Surrogate-model predictions

Formula; Method; Remark; Work of separation [J/m²]
ZrTe3 (001) deposited on NbIr (100); ML-r²SCAN+rVV10; -; 2.2
LaMg3 (111) deposited on V2AlC (0001); ML-r²SCAN+rVV10; -; 2.7
BaO2 (001) deposited on BaSiN2 (010); ML-r²SCAN+rVV10; -; 0.6
Ir2Si (010) deposited on NaLuS2 (10-14); ML-r²SCAN+rVV10; this method failed a lab check: work of separation; 1.2